Estimated by a model fitted to DFT

Crystal	Symmetry	Case	Method	Result
crystalline InGaZnO4, with Ga and Zn ordered in rows	-	Ge in place of one Ga atom next to a missing In atom	ML-predicted HSE06	pair binding energy for a Fermi level at the conduction band's bottom 0.97 eV
β-Ga2O3	C2/m	single S atom replacing O immediately neighbouring Y at a site normally held by Ga	ML-predicted HSE06	pair binding energy at total charge 0 -0.36 eV
4H-SiC	P63mc	S at a C site paired with a Be interstitial	estimated HSE06	binding energy (positive if they attract) (S_C(+1) + Be_i(0) → S_C–Be_i(+1)) 0.63 eV
HfO2	Pca21	Fe on Hf's site next to N on O's site	ML-estimated HSE06	pair binding energy for a Fermi level at the host's own trapped hole's level 0.54 eV
β-Si3N4	-	Al_Si-Te_N pair	ML-predicted HSE06	binding energy for all-neutral constituents 5.15 eV
alpha-quartz SiO2	P3221	complex of a Cu_Si substitution and an O atom occupying a Si site	ML-predicted HSE06	binding energy evaluated at the valence band's top 1.09 eV
h-BN	P63/mmc	complex of Li on the B site and Ti replacing a B atom	ML-HSE06	binding energy (positive if they attract) (Fermi level at mid-gap) 2.66 eV
silicon	-	Cr_i defect paired with the Co_i defect at nearest-neighbour distance	estimated HSE06	pair binding energy for a Fermi level at the valence band's top -0.09 eV
wurtzite GaN	-	Mg on Ga's site next to W on Ga's site	surrogate HSE06	binding energy (positive if they attract) (Mg_Ga(-1) + W_Ga(+1) → Mg_Ga–W_Ga(0)) 0.56 eV
monoclinic ZrO2	-	gallium on the zirconium site paired with a C_i interstitial	ML-predicted HSE06	reaction energy gain for Ga_Zr(-1) + C_i(+4) → Ga_Zr–C_i(+3) 2.11 eV
rutile GeO2	-	interstitial Ni atom adjacent to one Mg atom in place of a host Ge atom	estimated HSE06	binding energy (positive if they attract) (Fermi level at the conduction band's bottom) 0.77 eV